None of the values below was calculated or measured; each is a machine-learned estimate of what the named method would yield. Some random noise has been added.

Result for Nb at an interstitial site with Al on the Sc sublattice as its nearest neighbour in Sc2O3 (Ia-3), ML-predicted HSE06 level, neutral binding energy (referenced to the two isolated neutral defects, positive if pairing is favoured): 0.8 eV.
We consider the Al3Sc(111)/TiSi2(001) (C49 structure) interface after the addition of 0.60 ML of B (remark: this method has passed no lab check, and failed one on pairs that react), for which the ML-predicted r2SCAN+rVV10 work of separation after relaxation is 2.3 J/m2.
Using ML-predicted HSE06, we find that the interstitial trapping energy (energy before capture minus energy after, neutral charge states throughout) for one Hf atom in an interstitial position bound to a complex of one vacancy and three Ge on adjoining lattice sites in Si is 3.04 eV.
Here the interfacial work of separation (both surfaces relaxed, impurity retained by the one that binds it more strongly) for the Rh(001)/HfO2(-111) (baddeleyite structure) stack with an amount of F equivalent to 0.17 ML between the layers (remark: this method failed a lab check: a work of adhesion's change between two substrates) is given by ML-predicted r2SCAN+rVV10 as 1.7 J/m2.
As for Nb at an interstitial site held at a vacant site bordered by three Be in substitutional positions in Ge, the attachment energy (one extra neutral interstitial joining a neutral cluster, positive if bound) with ML-predicted HSE06 comes out at about 1.74 eV.
Q: What is the ML-predicted r2SCAN segregation energy for one B atom in place of a host Si atom located at the Si(001)/Ta2Ni boundary (remark: an idealized interface)? A: about -1.1 eV.
The predicted relaxed work of separation (impurity left on the energetically preferred surface) for Ru(0001) on IrSi(011) (MnP structure) with F at 0.54 monolayer coverage between them (remark: this method has passed no lab check, and failed one on pairs that react), using ML-predicted r2SCAN+rVV10, is 0.3 J/m².
ML-predicted HSE06 puts the trapping energy (energy released when the neutral cluster binds one more neutral interstitial) for silicon containing a single B interstitial attached to a complex of one vacancy and one Be on adjoining lattice sites at 5.7 eV.
The short answer is that the ML-predicted r2SCAN segregation energy (final minus initial energy as the dopant leaves the semiconductor interior for the best interface site) for one W atom in an interstitial position at the interface of CoSi2 on Ge(111) (remark: an idealized interface) is -4.04 eV.
Checked the ML-predicted r2SCAN impurity-modified work of separation for the Ag(111)/TiN(110) (rock salt structure) stack with N impurities at 9.2e14 cm⁻² between the layers (remark: not checked against measurements) and got about 1.60 J/m².
The value we adopt for the ML-predicted HSE06 interstitial trapping energy of a single Nb interstitial added to the vacancy-dopant cluster Bi2V in Ge (remark: all defects neutral) is 1.80 eV.
ML-predicted r2SCAN predicts the segregation energy per dopant atom for one Te atom in place of a host Si atom at the Zr3In (relaxed from COD 1539279)/Si(001) interface (remark: an idealized interface) to be about -3.12 eV.
Estimated dopant segregation energy for substitutional Al at an interface site in the Mo3Ge/Ge(001) stack (remark: an idealized interface) (ML-predicted r2SCAN): -0.6 eV.
With exchange and correlation described by ML-predicted r2SCAN, the interface segregation energy for one Ga atom in place of a host Si atom at an interface site in the CoSi2/Si(111) stack (remark: an idealized interface) is -0.49 eV.
ML-predicted r2SCAN+rVV10 puts the film-substrate work of separation (including relaxation, with the impurity remaining on the surface where it is more stable) for the Bi(0001)/HfO2(110) (polar orthorhombic hafnia structure) interface with 1/2 ML of B (remark: this method failed a lab check: a work of adhesion's change between two substrates) at 0.60 J/m².
